Values estimated by a neural network for materials that may not exist:

Ag2 S2 Se5 Te1 Y6 (Pmmm); ML-DFT (r2SCAN); stiffness coefficient c<sub>12</sub>: 42 GPa
Ba3ZnGaSi2 (Imm2); ML-DFT (r2SCAN); stiffness coefficient c<sub>12</sub>: 18 GPa
Be8 Hf1 Pb10 Te1 (Imma); ML-DFT (r2SCAN); stiffness coefficient c<sub>12</sub>: 33 GPa
Hf10 Nb1 Sn5 Tb2 (Fmm2); ML-DFT (r2SCAN); stiffness coefficient c<sub>12</sub>: 80 GPa
Al3 Ge4 Ti6 Y3 (I2<sub>1</sub>3); ML-DFT (r2SCAN); stiffness coefficient c<sub>12</sub>: 60 GPa
Cu2 Mn4 Pt6 W1 Zr5 (P4/mmm); ML-DFT (r2SCAN); stiffness coefficient c<sub>12</sub>: 125 GPa
Mg1 Pd1 Ti2 (P4mm); ML-DFT (r2SCAN); stiffness coefficient c<sub>12</sub>: 59 GPa
La2 Pt2 Y3 (C2/m); ML-DFT (r2SCAN); stiffness coefficient c<sub>12</sub>: 37 GPa
In9 V2 (P2<sub>1</sub>/c); ML-DFT (r2SCAN); stiffness coefficient c<sub>12</sub>: 37 GPa
La3Zn4Ga2 (C2/m); ML-DFT (r2SCAN); stiffness coefficient c<sub>12</sub>: 41 GPa
Au1 Ca1 La1 Sb1 (F-43m); ML-r2SCAN+rVV10 and r2SCAN; stiffness coefficient c<sub>12</sub>: 46 GPa
Ga1 Ni8 Rh3 (R3m); ML-DFT (r2SCAN); stiffness coefficient c<sub>12</sub>: 158 GPa
Cu1 Na1 S3 Sn1 (P-1); ML-DFT (r2SCAN); stiffness coefficient c<sub>12</sub>: 23 GPa
In1 La4 Zn5 (P4/mmm); ML-DFT (r2SCAN); stiffness coefficient c<sub>12</sub>: 43 GPa
Ca3 Mg1 Te8 Y3 (R-3m); ML-r2SCAN+rVV10; stiffness coefficient c<sub>12</sub>: 22 GPa
La6ZnAs5 (C2/m); ML-r2SCAN+rVV10; stiffness coefficient c<sub>12</sub>: 38 GPa
Ti2RhH2 (I4/mmm); ML-DFT (r2SCAN); stiffness coefficient c<sub>12</sub>: 137 GPa
Ca3Nb7Al2 (R-3m); ML-DFT (r2SCAN); stiffness coefficient c<sub>12</sub>: 66 GPa
Co1 F1 Os1 V1 (Pmmm); ML-DFT (r2SCAN); stiffness coefficient c<sub>12</sub>: 125 GPa
Mn3 Pd5 (P4/mmm); ML-DFT (r2SCAN); stiffness coefficient c<sub>12</sub>: 105 GPa
Co6 Ni13 Pt13 (P4/mmm); ML-DFT (r2SCAN); stiffness coefficient c<sub>12</sub>: 136 GPa
Co5 Cu1 Dy8 Fe7 In35 (P4/mmm); ML-DFT (r2SCAN); stiffness coefficient c<sub>12</sub>: 44 GPa
As9 Mg24 N3 P4 (Pmna); ML-r2SCAN+rVV10; stiffness coefficient c<sub>12</sub>: 37 GPa
U3Pt4 (R-3); ML-DFT (r2SCAN); stiffness coefficient c<sub>12</sub>: 113 GPa
Bi1 Br1 F8 K2 Nd2 O1 (C2); ML-DFT (r2SCAN); stiffness coefficient c<sub>12</sub>: 35 GPa
Cu2 O4 Sn1 Zn1 (C2/m); ML-r2SCAN+rVV10; stiffness coefficient c<sub>12</sub>: 79 GPa
SrInNiO4 (I4mm); ML-r2SCAN+U; stiffness coefficient c<sub>12</sub>: 89 GPa
Cl4 Li2 Na1 (C2); ML-r2SCAN+U; stiffness coefficient c<sub>12</sub>: 15 GPa
As1 Pd4 Si3 (Pm); ML-DFT (r2SCAN); stiffness coefficient c<sub>12</sub>: 129 GPa
Pt2PdGe4 (C2/m); ML-DFT (r2SCAN); stiffness coefficient c<sub>12</sub>: 106 GPa
Al4 Co3 Ir3 La4 Mg2 Sb4 (Cmcm); ML-DFT (r2SCAN); stiffness coefficient c<sub>12</sub>: 60 GPa
Ba3RhPtO7 (P1); ML-DFT (r2SCAN); stiffness coefficient c<sub>12</sub>: 66 GPa